{"compound": "crystalline Ta3NbC4 in contact with a-HfSiO4", "method": "ML-DFT (r2SCAN)", "remark": "a learned potential made the glass", "unrelaxed work of separation [J/m²]": 1.20}